Estimated by a model fitted to DFT

baddeleyite-type HfO2, manganese at a hafnium site next to a tin atom occupying a hafnium site | ML-HSE06 (remark: shallow levels aren't counted) | (-2/-4) level measured from the valence band maximum 4.89 eV
α-Al2O3, complex of Ag substituting for Al and the Cu_i defect at nearest-neighbour separation | ML-estimated HSE06 (remark: shallow levels aren't counted) | thermodynamic charge transition level (0/-1) from the valence band 3.71 eV
α-quartz SiO2, Ga_Si-H_i complex | surrogate HSE06 (remark: shallow levels aren't counted) | transition level above valence band (0/-2) 6.44 eV
monoclinic ZrO2 (P21/c), In at a site normally held by Zr and the Be_i defect on neighbouring sites | ML-predicted HSE06 (remark: shallow levels aren't counted) | transition level for +2/+1 relative to the VBM 0.17 eV